Estimates, from a fitted model

ML-estimated Young's modulus [GPa]:
Rh0.99Ni0.01 = 365
BaCu3Si4O12 = 99
Im-3m Pt0.91Pd0.09 = 177
BePt = 227
SrCu2 = 53
KInTe3O8 = 49.9
Ba6CeCd2Si5 = 53
Gd3AlO6 = 173
Sn0.46Ge0.54 = 79
Zr3B4N8 = 268
Ge2ONBr2 = 37.4
Ge8Ir = 121
BePd0.01Ni0.99 = 188
FeCuNi = 161
Ti2In2O7 = 232
Ti1.8Ni0.2 = 96
TaGa2 = 192
Ge0.98Sc0.02Te = 53
I4/mmm SrEr2Ga2O7 = 215
Pt0.54Pd0.46 = 166
Y3AlN = 177
Ti0.43W0.57C = 518
cubic TiTaNiN3 (No. 225) = 325
Ti0.86Hf0.14N = 451